Estimates, from a fitted model

Columns: ML-estimated isotropic shear modulus [GPa]; ML-estimated heat of formation [eV/atom]; ML-estimated thermal conductivity [W m⁻¹ K⁻¹]; ML-estimated atomic volume [Å³]; ML-estimated Debye temperature Θ_D [kelvins]
NbPd2 is 83 -0.37 48.7 15.30 352
CrNbSi4 is 158 -0.41 16.9 13.27 734
AlAsW is 95 -0.27 10.8 15.57 388
Ti3GaPC is 110 -1.02 19.9 13.64 597
CuBr4 (Pbca, orthorhombic) is 6.1 -0.29 1.26 29.3 130
LiEuAgF4 is 22.9 -3.04 1.33 14.04 273
PtHgO3 is 45.8 -0.58 6.3 12.22 246
K10Zn3Sn2As8 is 12.9 -0.54 0.93 30.4 212
Pca21 Fe3B7BrO13 is 84 -2.32 6.9 9.20 705
TlV3Cr2O11 is 39.2 -2.24 2.44 13.60 403
NaMnIrO4 is 40.4 -1.56 3.18 11.45 340
Ta2YbC is 69 -0.49 22.5 16.46 255
SiC1.017Co0.0015B0.0135 (P63mc, hexagonal) is 179 -0.34 179 10.38 1084
Hf0.96Ta0.04C0.967 is 193 -1.09 32.2 12.74 558
VZr4CN4 is 147 -1.62 13.4 11.69 605
Ca2TiSiS6 is 27.4 -1.66 0.95 21.3 353